Machine-learning estimates, not calculations

1. β-Ga2O3, (Co(i)–Ni(i)) defect complex: surrogate hybrid DFT (HSE06) (remark: shallow levels aren't counted) (+2/+3) triple donor level below the conduction band 2.01 eV
2. InP in F-43m, interstitial Cr diffusion, zinc-blende, charge state +3: ML-estimated DFT (r2SCAN) migration barrier 1.48 eV